* LaAg₂GaGe (space group P4/nmm, #129): ML-r2SCAN shear modulus G 38.9 GPa